Machine-learning estimates, not calculations

| Crystal | Space group | System | Method | Result |
|---|---|---|---|---|
| zircon, ZrSiO4 | - | mobile interstitial Ba in the +2 charge state | surrogate r2SCAN | energy barrier for diffusion (excluding formation) 0.48 eV |
| zinc-blende InP | - | extra Cr atom between lattice sites next to the O_i defect | surrogate HSE06 | complex binding energy with E_F at the conduction band's bottom 0.37 eV |
| ZnTe | - | interstitially diffusing C in charge state +2, zinc-blende | ML-r2SCAN | migration barrier 0.74 eV |
| diamond-cubic Ge | Fd-3m | complex of an extra, interstitial fluorine atom and a lithium interstitial | ML-predicted HSE06 | binding energy at E_F = mid-gap 0.55 eV |
| HfZrO4 | Pc | Te migration by the interstitial mechanism, ordered ferroelectric, charge 0 | estimated r2SCAN | migration energy 0.92 eV |
| zircon-type HfSiO4 | - | F on O's site next to In on Si's site | ML-predicted HSE06 | binding energy (positive if they attract) (between neutral defects) 6.61 eV |
| cubic AlAs | - | Mn atom occupying an Al site paired with Zr at an Al site | ML-estimated HSE06 | binding energy (positive if they attract) (Mn_Al(0) + Zr_Al(+1) → Mn_Al–Zr_Al(+1)) 0.21 eV |
| monoclinic Ga2O3 | - | Mo_Ga-H_i pair | ML-HSE06 | binding energy of the pair in charge state +4 -0.99 eV |